Rough figures, taken from calculations and perturbed at random

- o-HfO2 (Pca21), H interstitial paired with Mg substituting for Hf at nearest-neighbour distance: approximate HSE06 (remark: the host may rearrange around Mg_Hf–H_i(+1)) +1/-1 thermodynamic level (from VBM) 1.01 eV